Learned estimates of DFT results for known or invented materials (not simulated directly)

ML-r²SCAN+rVV10 run on pyrite-type PdSb₂(110)/orthorhombic BiInO₃(100) interface (remark: this method failed a lab check) finished: separation work = 0.99 J m⁻²
ML-r²SCAN+rVV10 run on rhombohedral CdCl₂(0001)/orthorhombic GeS(100) interface (remark: this method failed a lab check) finished: separation work = 0.23 J m⁻²
ML-r²SCAN+rVV10 run on Fm-3m Au(111) on P-3m1 SnSe2(0001) (remark: this method failed a lab check) finished: separation work = 0.77 J m⁻²
ML-r²SCAN+rVV10 run on Pnma BaCO3(001) on P63/mmc MoSe2(0001), fit 2 (remark: this method failed a lab check) finished: separation work = 0.28 J m⁻²
ML-r²SCAN+rVV10 run on tetragonal ThOS(001)/cubic GaP(100) interface (remark: this method failed a lab check) finished: separation work = 0.98 J m⁻²
ML-r²SCAN+rVV10 run on hexagonal TaB₂(101̄2)/antiperovskite Sr₃BiN(110) interface (remark: this method failed a lab check) finished: separation work = 1.63 J m⁻²
ML-r²SCAN+rVV10 run on Pnma SrH2(001) on Fm-3m TiN(100) (remark: this method failed a lab check) finished: separation work = 1.06 J m⁻²
ML-r²SCAN+rVV10 run on I4/mmm MoSi2(001) on P42/mnm SnO2(100), fit 3 (remark: this method failed a lab check) finished: separation work = 2.49 J m⁻²